At the ML-r2SCAN+rVV10 level, the (110) surface of Al2SnSe (I-42d) shows a VBM depth below vacuum of 4.95 eV.
At the ML-DFT (LDA) level, the (100) facet of YNbO4 (yttrium niobate) (C2/c) shows a VBM depth below vacuum of 7.44 eV.